| Crystal | Space group | Theory | Predicted Eg [eV] |
|---|---|---|---|
| CaCu4O3 | Pc | ML-HSE06 | 1.90 |
| Cr4CuInS8 | R3m | ML-HSE06 | 1.14 |
| AuGaTe2 | I-42m | ML-DD-RSH-CAM with spin-orbit coupling | 1.23 |
| C28H34N8O8Se2 | P-1 | ML-HSE06 | 3.29 |
| CuSc2Se5Te | Cmc21 | ML-HSE06 | 0.00 |
| KCs2ScCl6 | P4/mbm | ML-HSE06 | 5.48 |
| BaGd2O3S2Zn | P-1 | ML-HSE06 | 3.74 |
| Ba5Ga2Ge7 | C2/m | ML-HSE06 | 0.00 |
| Cd6Li6S2Si3Te | R-3m | ML-HSE06 | 0.65 |
| O16Zn15 | P1 | ML-HSE06 | 2.14 |
| InO8P2Sc | I-4m2 | ML-HSE06 | 5.96 |
| Ca2Cu3O6Sb | R-3c | ML-HSE06 | 2.74 |